Surrogate-model predictions

surrogate HSE06 predicts that the Al_Hf-V_Hf complex in monoclinic HfO2 [P21/c] has a complex binding energy, Al_Hf(-1) + v_Hf(-4) → Al_Hf–v_Hf(-5) of -0.01 eV.
surrogate HSE06 predicts that arsenic in place of one nitrogen atom next to substitutional titanium on the gallium sublattice in wurtzite GaN has a binding energy (positive if they attract) (As_N(0) + Ti_Ga(0) → As_N–Ti_Ga(0)) of 0.29 eV.
ML-HSE06 predicts that the Hf_C–V_C complex carrying total charge 0 in SiC [P63mc] (4H) has a migration energy of 5.23 eV.
ML-predicted HSE06 gives the P_N-Sc_Si pair in β-Si3N4 a reaction energy gain for P_N(+2) + Sc_Si(+1) → P_N–Sc_Si(+3) of 3.4 eV.
surrogate HSE06 predicts that Ag replacing an Al atom next to substitutional W on the Al sublattice in α-Al2O3 [R-3c] (remark: shallow levels aren't counted) has a +3/+2 level, VBM-referenced of 0.18 eV.
ML-estimated HSE06 predicts that a complex of Mg on the Hf sublattice and the As-on-Zr substitution at nearest-neighbour separation in Hf0.5Zr0.5O2 in hafnia's polar orthorhombic form, with Hf and Zr in alternate (001) planes (remark: shallow levels aren't counted) has a ε(-1/-3) above the valence band maximum of 3.73 eV.
estimated HSE06 gives a nearest-neighbor pair of an extra, interstitial chromium atom and gallium in place of one oxygen atom in β-Ga2O3 (remark: shallow levels aren't counted) a +7/+5 level relative to the VBM of 1.03 eV.
estimated HSE06 gives Li substituting for Zn with the Nb_Zn substitutional defect as its nearest neighbour in InGaZnO4 [P2/m] (an ordered alloy) (remark: shallow levels aren't counted) a ε(+2/+1) above the valence band maximum of 2.53 eV.
surrogate HSE06 predicts that the Nb_Si substitutional defect paired with interstitial F at nearest-neighbour distance in α-quartz SiO2 [P3221] has a binding energy, neutral complex from neutral partners of 4.58 eV.
ML-estimated HSE06 predicts that Se on N's site next to Zn on B's site in cubic BN has a binding energy (attraction positive) for Se_N(+1) + Zn_B(0) → Se_N–Zn_B(+1) of 0.56 eV.
ML-estimated HSE06 predicts that the 1NN complex of Al on the Ge sublattice with Cl at an interstitial site in rutile GeO2 has a pair binding energy (Al_Ge(0) + Cl_i(+2) → Al_Ge–Cl_i(+2)) of 1.26 eV.
ML-HSE06 gives the Sc_W-O_i complex in 2H-WSe2 [P63/mmc] (remark: shallow levels aren't counted) a transition level below conduction band (+1/0) of 1.27 eV.
surrogate HSE06 predicts that a selenium atom at an interstitial site beside a lutetium atom occupying a zinc site in zinc-blende ZnSe (remark: shallow levels aren't counted) has a transition level above valence band (+1/0) of 2.35 eV.
ML-predicted r2SCAN gives the +1 state of mobile interstitial F in orthorhombic Si2N2O a kinetic barrier to long-range diffusion of 1.26 eV.
ML-HSE06 gives the 1NN complex of a single Hf atom replacing Ca with substitutional O on the F site in fluorite CaF2 a binding energy evaluated at mid-gap of 1.93 eV.
surrogate HSE06 predicts that the Ge_Ga-Cu_i complex in zinc-blende GaAs has a binding energy (positive if they attract) (Ge_Ga(+1) + Cu_i(-1) → Ge_Ga–Cu_i(0)) of 0.55 eV.